Note: every value here is a machine-learned estimate of the named method's result; none was calculated or measured. Some random noise has been added.

Property: relaxed interfacial work of separation; system: Sb (0001) on Pd<sub>2</sub>Si (11-21) with 2.8 Al atoms per square nanometre between them (remark: this method has passed no lab check, and failed one on pairs that react); ML-estimated r2SCAN+rVV10 value: 0.94 J m-2.
In ML-estimated DFT (r2SCAN), the relaxed adhesion energy (work per area to split the interface, minimized over which surface keeps the impurity) associated with the Ta (110)/Ta<sub>2</sub>O<sub>5</sub> (100) interface after the addition of 12.5 Zr atoms per square nanometre (remark: not checked against measurements) is 2.1 J m-2.
Entry for Sb (0001) bonded to S-terminated Ti<sub>2</sub>SC (0001) with a sheet density of 5.7e14 H atoms per cm² in between (remark: this method has passed no lab check, and failed one on pairs that react): ML-estimated r2SCAN+rVV10 relaxed work of separation (impurity left on the energetically preferred surface) = 0.3 J m-2.
Based on ML-estimated r2SCAN+rVV10, the impurity-modified work of separation for the Pt (001)/PtCoO<sub>2</sub> (01-12) boundary decorated with 0.22 ML of Cl (remark: this method has passed no lab check, and failed one on pairs that react) is estimated at about 0.88 J m-2.
The ML-estimated DFT (r2SCAN) number for the relaxed separation work of NiAl (110)/WB (112) with S at an areal density of 4.3 nm^-2 between film and substrate (remark: not checked against measurements) is 0.6 J m-2.
For reference, the ML-estimated DFT (r2SCAN) interfacial work of separation (both surfaces relaxed, impurity retained by the one that binds it more strongly) for NiSi (011) coated with Pb (001), with 9.1 N atoms per square nanometre at the boundary (remark: not checked against measurements) is 0.58 J m-2.
The ML-estimated DFT (r2SCAN) number for the film-substrate work of separation (including relaxation, with the impurity remaining on the surface where it is more stable) of an interface holding an amount of H equivalent to 1/2 ML between Au (001) and NaF (001) (remark: not checked against measurements) is about 0.07 J m-2.
For a system consisting of polar orthorhombic hafnia-structured ZrO<sub>2</sub> (100) coated with Ni (001), with B at 7.8 atoms per nm² at the boundary (remark: not checked against measurements), the ML-estimated DFT (r2SCAN) work of separation is about 1.46 J m-2.
In this work, the work of adhesion (energy per area to part the interface into relaxed surfaces, leaving the impurity where the energy is lower) for Rh (111) bonded to β-gallia-structured Ga<sub>2</sub>O<sub>3</sub> (100) with Cl at 0.44 monolayer coverage in between (remark: not checked against measurements) at the ML-estimated DFT (r2SCAN) level is 0.08 J m-2.
Here the relaxed work of adhesion for Ag (001) in contact with quartz-structured SiO<sub>2</sub> (0001) across an interface containing 7.8e14 S atoms per square centimetre (remark: not checked against measurements) is given by ML-estimated DFT (r2SCAN) as about 0.0 J m-2.
If you need the relaxed film-substrate work of separation for an overlayer of Sn (100) on Mo<sub>2</sub>N (100) with 1.2e15 atoms/cm² of H at the buried interface (remark: not checked against measurements), ML-estimated DFT (r2SCAN) gives 0.3 J m-2.
At the ML-estimated r2SCAN+rVV10 level, the relaxed work of separation for TiAl (101) on Hf-terminated SrHfO<sub>3</sub> (101) with Cl at a coverage of 0.15 ML trapped beneath the film (remark: this method failed a lab check: a work of adhesion's change between two substrates) is 0.6 J m-2.
Modelling Rh (111) in contact with β-gallia-structured Ga<sub>2</sub>O<sub>3</sub> (100) across an interface containing 0.39 ML of H (remark: this method failed a lab check: a work of adhesion's change between two substrates) with ML-estimated r2SCAN+rVV10, one finds that the interfacial work of separation is 0.49 J m-2.
Result for V-terminated VB<sub>2</sub> (0001) coated with Au (001), with 2.2e14 atoms/cm² of C at the boundary (remark: this method has passed no lab check, and failed one on pairs that react), ML-estimated r2SCAN+rVV10 level, film-substrate work of separation (including relaxation, with the impurity remaining on the surface where it is more stable): 3.6 J m-2.
Within ML-estimated r2SCAN+rVV10, the relaxed separation energy per unit area for W (110) bonded to LaAlO<sub>3</sub> (10-14) with H impurities at 7.4e14 cm⁻² in between (remark: this method failed a lab check: a work of adhesion's change between two substrates) comes to about 1.7 J m-2.
For the relaxed separation work (lower of the values for leaving the impurity on the film or on the substrate) for Ir (001) on ZrSiO<sub>4</sub> (100) with 9.3e14 O atoms per square centimetre between them (remark: this method failed a lab check: a work of adhesion's change between two substrates), the ML-estimated r2SCAN+rVV10 value is about 0.8 J m-2.
For the relaxed work of separation (impurity left on the energetically preferred surface) of the interface between CuAu (101) and 4H-structured SiC (10-10) containing 1.2e15 atoms/cm² of H (remark: this method failed its lab check), ML-estimated r2SCAN+rVV10 yields 0.52 J m-2.
